| compound | symmetry | case | functional | remark | result |
|---|---|---|---|---|---|
| Ca2Al2Hf2O9 | Pbcn | interstitial H, in the growth that favours it most | ML-r2SCAN with HSE06 band edges | further charges may be stable | energy of defect formation with the Fermi level at the gap centre 1.22 eV |
| orthorhombic Ca2PbO4 | Pbam | point defect Au_i, under the most favorable growth conditions for the defect | ML-r2SCAN with HSE06 band edges | further charges may be stable | energy of defect formation with the Fermi level at the gap centre 3.09 eV |
| trigonal ZrS2 | P-3m1 | point defect In_Zr, under the most favorable growth conditions for the defect | ML-r2SCAN+rVV10 with HSE06 band edges | further charges may be stable | energy of defect formation with the Fermi level at the gap centre 1.03 eV |
| orthorhombic Ba2(PO4)I | Pbca | point defect Vac_Ba, under the most favorable growth conditions for the defect | ML-r2SCAN with HSE06 band edges | further charges may be stable | energy of defect formation with the Fermi level at the gap centre -0.19 eV |
| MgZn3O4 | Cm | Cu on Mg's site, in the growth that favours it most | ML-r2SCAN with HSE06 band edges | further charges may be stable | energy of defect formation with the Fermi level at the gap centre 0.66 eV |
| Ba2Ta2O7 | Cmcm | interstitial H | an ML model of the study of a defect (r2SCAN, against HSE06's band edges) | further charges may be stable | energy of formation of the defect with the Fermi energy at the gap centre, in the growth limit that favours it -0.35 eV |
| monoclinic CaMgAlPN4 | Pc | point defect Pm_Ca, under the most favorable growth conditions for the defect | ML-r2SCAN with HSE06 band edges | further charges may be stable | energy of defect formation with the Fermi level at the gap centre 0.18 eV |
| Ge2Se3 | Fddd | interstitial Se, in the growth that favours it most | ML-r2SCAN+rVV10 with HSE06 band edges | further charges may be stable | energy of defect formation with the Fermi level at the gap centre 0.92 eV |